Estimated by a model fitted to DFT

Task: estimate the ML-r2SCAN+rVV10 result for Fd-3m PrPt2(111) on Fm-3m Th(111).
Answer: work of separation 2.96 J/m²

Task: estimate the ML-r2SCAN+rVV10 result for P6/mmm NdGa2(10-12) on I4/mcm Hf2Ge(101).
Answer: work of separation 2.53 J/m²

Q: What does ML-r2SCAN+rVV10 give for Fm-3m ScB12(110) on R-3c Ti2O3(01-12)?
A: The work of separation is 2.63 J/m².

Task: estimate the ML-r2SCAN+rVV10 result for Pm-3m TmMg(110) on P-3m1 Ti2O(01-11).
Answer: work of separation 2.45 J/m²

Task: estimate the ML-r2SCAN+rVV10 result for a Ba5Sb4(100)/Ca4P2O(001) stack.
Answer: work of separation 0.56 J/m²

Task: estimate the ML-r2SCAN+rVV10 result for a titanium monoselenide (10-10)/Mo5Ge3(110) stack.
Answer: work of separation 2.32 J/m²

Task: estimate the ML-r2SCAN+rVV10 result for a Mg4Ta2O9(0001)/molybdenum diselenide (0001) stack.
Answer: work of separation 0.47 J/m²

Task: estimate the ML-r2SCAN+rVV10 result for Pm-3m LaB6(111) on R-3m RbErO2(0001) (remark: this method failed a lab check: work of separation).
Answer: work of separation 0.34 J/m²

Task: estimate the ML-r2SCAN+rVV10 result for a Sb2TeSe2(0001)/cubic cadmium sulfide (111)A stack.
Answer: work of separation 0.28 J/m²

Q: What does ML-r2SCAN+rVV10 give for a LaRh2(110)/TiGa3(112) stack?
A: The work of separation is 3.17 J/m².

Q: What does ML-r2SCAN+rVV10 give for R-3m LiPb(11-20) on I4/mcm CoSn2(101)?
A: The work of separation is 1.06 J/m².

Task: estimate the ML-r2SCAN+rVV10 result for Fm-3m InTe(111) on Fd-3m LuRh2(100).
Answer: work of separation 2.6 J/m²

Task: estimate the ML-r2SCAN+rVV10 result for Fd-3m HfMo2(110) on Im-3m Li(100).
Answer: work of separation 2.12 J/m²

Task: estimate the ML-r2SCAN+rVV10 result for a hexagonal carbon(0001)/tetragonal hafnium oxide (001) stack (remark: this method failed a lab check: work of separation).
Answer: work of separation 0.35 J/m²

Task: estimate the ML-r2SCAN+rVV10 result for a vanadium monoboride (010)/chromium aluminum carbide (10-10) stack.
Answer: work of separation 3.94 J/m²

Task: estimate the ML-r2SCAN+rVV10 result for a 1T'-MoTe2(001)/Nb2AlC(10-10) stack.
Answer: work of separation 0.93 J/m²

Task: estimate the ML-r2SCAN+rVV10 result for a strontium(10-11)/niobium gallium carbide (0001) stack.
Answer: work of separation 1.96 J/m²

Q: What does ML-r2SCAN+rVV10 give for Pm-3m VRh3(100) on R-3m NaN3(11-20) (remark: this method failed a lab check: work of separation)?
A: The work of separation is 1.16 J/m².

Task: estimate the ML-r2SCAN+rVV10 result for a NdCd(110)/Nb3Au(100) stack.
Answer: work of separation 2.8 J/m²

Task: estimate the ML-r2SCAN+rVV10 result for Fm-3m Au(111) on P63/mmc Zr(10-11).
Answer: work of separation 3.74 J/m²

Task: estimate the ML-r2SCAN+rVV10 result for a Co2MnSi(111)/indium monoselenide (0001) [P-6m2] stack (remark: this method failed a lab check: work of separation).
Answer: work of separation 1.51 J/m²

Task: estimate the ML-r2SCAN+rVV10 result for a TbMg(110)/chromium tetraboride (100) stack.
Answer: work of separation 3.86 J/m²

Task: estimate the ML-r2SCAN+rVV10 result for a HfRu(100)/lithium antimonide (100) stack (remark: this method failed a lab check: work of separation).
Answer: work of separation 2.39 J/m²

Q: What does ML-r2SCAN+rVV10 give for a vanadium pentoxide (001)/tetragonal zirconia(001) stack?
A: The work of separation is 0.45 J/m².

Task: estimate the ML-r2SCAN+rVV10 result for a HoMg(100)/CoPt(101) stack.
Answer: work of separation 3.79 J/m²

Q: What does ML-r2SCAN+rVV10 give for an aluminum diboride (10-11)/yttrium orthoaluminate (100) stack (remark: this method failed a lab check: work of separation)?
A: The work of separation is 1.37 J/m².

Task: estimate the ML-r2SCAN+rVV10 result for a platinum(111)/distrontium germanide (001) stack (remark: this method failed a lab check: work of separation).
Answer: work of separation 2.86 J/m²

Q: What does ML-r2SCAN+rVV10 give for a tungsten carbide (11-20)/hexagonal gallium nitride (11-20) stack (remark: this method failed a lab check: work of separation)?
A: The work of separation is 3.04 J/m².

Task: estimate the ML-r2SCAN+rVV10 result for a palladium(110)/hafnium triselenide (001) stack (remark: this method failed a lab check: work of separation).
Answer: work of separation 1.77 J/m²

Task: estimate the ML-r2SCAN+rVV10 result for P4/nmm BiOBr(001) on Pmc21 ScAlN2(100) [wurtzite (11-20)].
Answer: work of separation 0.65 J/m²

Q: What does ML-r2SCAN+rVV10 give for a LuMg(111)/ruthenium diboride (100) stack?
A: The work of separation is 3.76 J/m².

Q: What does ML-r2SCAN+rVV10 give for the interface between silver(111) and zircon-type yttrium phosphate (100) (remark: this method failed a lab check: a work of adhesion's change between two substrates)?
A: The work of separation is 0.66 J/m².